{"formula": "Ge36Se64 glass", "xc": "ML-r²SCAN with HSE06's shift", "remark": "a learned potential made the glass; this method failed a lab check", "predicted Tauc optical gap [eV]": 1.42}
{"formula": "amorphous Ge10Se51Ga26Te13", "xc": "ML-r²SCAN with HSE06's shift", "remark": "a learned potential made the glass; this method failed a lab check", "predicted Tauc optical gap [eV]": 1.27}